Estimates, from a fitted model

Columns: ML-estimated CTE [10⁻⁶/K]; ML-estimated average volume per atom [Å³ per atom]; ML-estimated incompressibility [gigapascals]; ML-estimated formation enthalpy [eV/atom]; ML-estimated thermal conductivity [W/(m K)]
La5NdZnO10: 11.3 15.98 120 -3.53 1.61
Zn0.94Ni0.06O: 5.3 11.86 140 -1.77 16.1
Cr1.4Pb0.6TeO6: 6.6 11.71 140 -1.69 2.97
tellurium hexafluoride (TeF6): 31.5 15.23 9 -2.07 1.91
BaSc4O7: 9.3 12.80 150 -3.80 3.69
LiRe0.7I0.3O3: 23.6 15.24 28 -1.87 1.69
tetragonal YMo2Ge2C [P4/mmm]: 8.6 15.93 160 -0.45 12.4
Cd0.4Mg1.6Ge: 15.5 21.8 55 -0.29 3.50
rock-salt thulium phosphide: 9.8 21.8 100 -1.73 9.6
Sr4Y0.98La0.02B3O10: 9.8 13.64 80 -3.26 1.57
Li0.95K0.05F: 34.3 8.84 64 -3.20 7.0
Hf3SiC2: 7.7 14.26 200 -0.99 28.8
TaC0.9405Si0.0495: 7.3 11.09 340 -0.71 33.6
NiSnMo: 9.5 16.95 150 -0.08 6.4
Hg3Pt2S7: 13.8 21.8 40 -0.28 2.27
cubic Gd0.1Ta0.9 [Im-3m]: 6.9 19.30 160 0.01 18.4
Yb2OS2: 12.4 18.58 100 -2.67 2.44
RbCa8Ga9Pd2O26: 9.2 14.06 90 -2.45 2.48
PrNi6: 11.8 13.73 140 -0.23 29.8
Ru0.52Fe0.48: 9.2 12.78 240 0.05 49.0
CaGa6Ge2N2O11: 5.4 12.72 120 -2.01 3.61
Cd3Se4: 9.5 26.5 39 -0.54 1.08
hexagonal Nb2BN [P63/mmc]: 6.9 11.03 300 -1.05 49.2
Ce3In0.92Ga0.08N0.92: 11.4 25.4 69 -0.97 3.05
Mg3Cr4Fe2Ge3O18: 6.9 10.27 180 -2.33 4.51
GdGa2Rh2N: 9.6 15.17 160 -0.90 11.7
orthorhombic Ti0.95Cr0.05 [Pnma]: 9.4 17.31 110 0.00 14.5
TiZr0.68N0.32: 8.1 16.94 130 -0.75 13.8
NaLu(WO4)2: 10.1 12.21 120 -2.66 2.85
Mn2Al0.25Ga0.75B2: 12.6 9.67 140 -0.36 9.5
KTiSbO5: 8.8 14.38 90 -2.42 2.50
Fe4Tl2O9: 8.0 12.10 160 -1.41 4.72